These calculated values have been blurred a little, so none is exact

We ran approximate HSE06 on selenium replacing a sulfur atom next to a vacant molybdenum site in bulk 2H-MoS2 and found that its binding energy of the pair in charge state -2 is -0.07 eV.
When substitutional phosphorus on the silicon sublattice beside phosphorus on the silicon site in Si2N2O [Cmc21] is calculated with approximate HSE06, the binding energy (positive if they attract) (P_Si(-1) + P_Si(-1) → P_Si–P_Si(-2)) is 0.18 eV.
We ran approximate HSE06 on the Cu-on-Ga substitution in the first coordination shell of a single S atom replacing As in zinc-blende GaAs and found that its neutral-state association energy is 2.12 eV.
When C on the O site next to La in place of one Hf atom in ferroelectric orthorhombic HfO2 is calculated with approximate HSE06, the binding energy (positive if they attract) (C_O(-1) + La_Hf(-1) → C_O–La_Hf(-2)) is 0.41 eV.
We ran approximate HSE06 on S on C's site next to Sn on C's site in cubic diamond (C) (remark: S_C–Sn_C(-1) has rearranged away from the named sites; the host may rearrange around S_C–Sn_C(-1); S_C–Sn_C(-1) may not be converged) and found that its energy gain upon S_C(-1) + Sn_C(0) → S_C–Sn_C(-1) is 1.71 eV.
When the 1NN complex of the O monovacancy with F occupying one O site in Hf0.5Zr0.5O2 in hafnia's polar orthorhombic form, with Hf and Zr in alternate (001) planes is calculated with approximate HSE06, the binding energy (attraction positive) for F_O(+1) + v_O(0) → F_O–v_O(+1) is 0.37 eV.
We ran approximate HSE06 on Cl on O's site next to La on Zr's site in monoclinic ZrO2 and found that its charge-neutral pair binding energy is 4.95 eV.
We ran approximate HSE06 on the Al_Y-Si_Y pair in bixbyite Y2O3 and found that its stabilization energy of the pair in Al_Y(+1) + Si_Y(+1) → Al_Y–Si_Y(+2) is 0.51 eV.